Learned estimates of DFT results for materials that may not exist

formula, functional, remark, n-type Schottky barrier [eV]
vanadium(110) [Im-3m]/potassium bromide (110) [Fm-3m] interface, ML-r2SCAN+rVV10 with HSE06 band edges, this method failed a lab check, 0.80